Neural-network predictions for known or invented materials

orthorhombic Mn15Si10Ge2B3Rh10(113) surface (space group Amm2) by ML-RPBE → *CO adsorption energy ΔE from RPBE -1.28 eV
tetragonal Ir4Pt5(301) surface (space group I4/mmm) by ML-RPBE → RPBE-calculated oxygen adsorption energy ΔE_O* 0.77 eV